Provenance: each value below was estimated by a machine-learned model emulating the named method, and none was calculated or measured. Some random noise has been added.

The pairing energy (isolated neutral defects minus neutral pair, positive if bound) that surrogate HSE06 assigns to an extra Au atom between lattice sites taken up by a vacant Se site in bulk 2H-WSe2 is 2.46 eV.
The neutral binding energy (referenced to the two isolated neutral defects, positive if pairing is favoured) for the nearest-neighbour pair of the Pd interstitial and the O_i defect in bixbyite Sc2O3, according to surrogate HSE06, is 3.20 eV.
According to surrogate HSE06, the association energy (energy released on pairing, with all species neutral) for the nearest-neighbour configuration of the Te_O substitutional defect and an extra vanadium atom between lattice sites in quartz-type GeO2 equals -1.0 eV.
For the defect-pair binding energy (all species neutral, positive for attraction) for a complex of the Sc_i defect and a single O vacancy at nearest-neighbour separation in Cu2O, the surrogate HSE06 value is about 1.0 eV.
The pair binding energy obtained with surrogate HSE06 for the nearest-neighbour configuration of C at a site normally held by Si and an interstitial S atom in α-quartz SiO2 (remark: all defects neutral) is about 2.0 eV.
Here the pair binding energy (energy of the isolated neutral defects minus that of the neutral pair) for Co occupying one Ga site adjacent to the Ta_Ga substitutional defect in Ga2O3 (C2/m) is given by surrogate HSE06 as about -0.08 eV.
Result for interstitial Nb and a single Se atom replacing O side by side in tetragonal SrTiO3, surrogate HSE06 level, binding energy (neutral pair relative to its separate neutral parts, positive if bound): 1.3 eV.
When interstitial S as a nearest neighbour of C at a site normally held by Hf in hafnon, HfSiO4 is treated with surrogate HSE06, the pair binding strength (energy by which the neutral pair lies below its separate neutral constituents) is 3.8 eV.
The value we adopt for the surrogate HSE06 binding energy of a complex of the Re_Mo substitutional defect and an adsorbed Fe atom at nearest-neighbour separation in monolayer MoSe2 (remark: all defects neutral) is 1.2 eV.
Method: surrogate HSE06; property: binding energy (separated minus paired, all defects neutral); structure: a pair of adjacent defects in In0.5Ga0.5As, with In and Ga in alternate (001) planes (the real alloy is mostly random) comprising a single Pd atom replacing In and a vacant Ga site; value: 0.10 eV.
